A fitted model's guesses for materials that may not exist (not first-principles results):

At the ML-r2SCAN+rVV10 with HSE06 band edges level, 1L-phosphorene/Ti2CCl2 (remark: this method failed a lab check) shows an n-type SBH of 0.8 eV. According to ML-r2SCAN+rVV10 with HSE06 band edges, 1L-BiOBr/Ni(111) (remark: this method failed a lab check) has an n-type SBH of -0.5 eV. At the ML-r2SCAN+rVV10 with HSE06 band edges level, 1L-MoSSe (S side down)/Ga(010) (remark: this method failed a lab check) shows an n-type SBH of 0.4 eV. At the ML-r2SCAN+rVV10 with HSE06 band edges level, monolayer GaSe on Td-WTe2 (remark: this method failed a lab check) shows an n-type SBH of 1.3 eV.